Learned estimates of DFT results for possibly hypothetical materials (not simulated directly):

Formula  Symmetry  Case  Functional  Formation energy [eV]
BiIn2O2  I4/mmm, tetragonal  neutral vacant O site (VO), O-rich  ML-r2SCAN  3.63
LaZrSi  I4/mmm, tetragonal  neutral vacant Zr site (VZr), Zr-rich  ML-r2SCAN  2.11
Ag3HgRu4O12  C2/m  neutral Ru vacancy, Ru-rich  ML-r2SCAN  4.62
Tl3Al7S12  P21, monoclinic  neutral vacant Tl site (VTl), Tl-rich  ML-r2SCAN  2.13
La3Ag2In  P-3m1, trigonal  neutral vacant In site (VIn), In-rich  ML-r2SCAN  1.92
MgCdB24C4  Imm2, orthorhombic  neutral vacant Cd site (VCd), Cd-rich  ML-r2SCAN  1.08
Ca3CeH9  P3m1, trigonal  neutral vacant Ce site (VCe), Ce-rich  ML-r2SCAN  4.21
Ru2Ge3  I-42m, tetragonal  neutral vacant Ge site (VGe), Ge-rich  ML-r2SCAN  2.26
Sc3Rh7P4  C2/m, monoclinic  neutral vacant Rh site (VRh), Rh-rich  ML-r2SCAN  1.40
GdC(AsC4)  P4/n, tetragonal  neutral vacant As site (VAs), As-rich  ML-r2SCAN+U+rVV10  2.35
Ca7Mg7Cu2O16  P-62m, hexagonal  neutral vacant Mg site (VMg), Mg-rich  ML-r2SCAN  6.10
BaPr3Cu4  Pmmm, orthorhombic  neutral vacant Ba site (VBa), Ba-rich  ML-r2SCAN  1.47
indium tellurate  P321, trigonal  neutral vacant Te site (VTe), Te-rich  ML-r2SCAN  11.16
Mn5Ni  P-3m1, trigonal  neutral vacant Mn site (VMn), Mn-rich  ML-r2SCAN  1.21
Mg3BeS4  R3m  neutral Be vacancy, Be-rich  ML-r2SCAN  4.70
SrSc4Hf(AsO4)6  Cm  neutral O vacancy, O-rich  ML-r2SCAN  2.06
K2CeS3  C2/m, monoclinic  neutral vacant K site (VK), K-rich  ML-r2SCAN+rVV10  4.10
CaFe3F9  P21/m, monoclinic  neutral vacant F site (VF), F-rich  ML-r2SCAN+U  4.78
Sc2Zr2O7  Fd-3m, cubic  neutral vacant Sc site (VSc), Sc-rich  ML-r2SCAN  11.62
LaTaN3  P1, triclinic  neutral vacant N site (VN), N-rich  ML-r2SCAN  0.26
Pb8Sb3S4  C2/m  neutral S vacancy, S-rich  ML-r2SCAN  1.86
Ni(NO3)3  Ima2, orthorhombic  neutral vacant N site (VN), N-rich  ML-r2SCAN+U  2.04
Ca2SCl2  P-3m1, trigonal  neutral vacant Ca site (VCa), Ca-rich  ML-r2SCAN+rVV10  8.82
KTaAs2O6(As2O7)  P212121, orthorhombic  neutral vacant O site (VO), O-rich  ML-r2SCAN  1.76
AgInCdGeSe4  Pc, monoclinic  neutral vacant In site (VIn), In-rich  ML-r2SCAN  2.25
Pt7Te2  P21/c, monoclinic  neutral vacant Pt site (VPt), Pt-rich  ML-r2SCAN  0.19
vanadium monoarsenide  Cmcm, orthorhombic  neutral vacant vanadium site (Va_V), V-rich  ML-r2SCAN  2.32
NiMnO2  P21, monoclinic  neutral vacant O site (VO), O-rich  ML-r2SCAN+U  4.30
CuCd2GaS4  Cm  neutral Cd vacancy, Cd-rich  ML-r2SCAN  1.46
CaZr5O11  Cmcm, orthorhombic  neutral vacant O site (VO), O-rich  ML-r2SCAN  6.24
LaYCu2O2Ru2  P4mm, tetragonal  neutral vacant O site (VO), O-rich  ML-r2SCAN  5.69
Ag4Ir4O13  F-43m  neutral O vacancy, O-rich  ML-r2SCAN  0.45